Q: What does ML-HSEsol give for CaAl4Te7 (P1)?
A: The predicted band-gap energy is 2.54 eV.

Q: What does ML-hybrid DFT (HSE06) give for AlH2SICl2 (No. 4)?
A: The predicted band-gap energy is 5.27 eV.

Task: estimate the ML-hybrid DFT (HSE06) result for HPOF2 (No. 61).
Answer: predicted band-gap energy 8.88 eV

Q: What does ML-G0W0 with spin-orbit coupling give for BaNb6O16 (No. 8)?
A: The predicted band-gap energy is 3.78 eV.